Estimated by a model fitted to DFT

crystal & symmetry & system & theory & fixed-charge binding energy for Si_Zr(0) + Cr_i(+3) → Si_Zr–Cr_i(+3) [eV] \\
\hline
HfZrO4 & Pc & Si_Zr-Cr_i pair, an ordered alloy & estimated HSE06 & 1.52 \\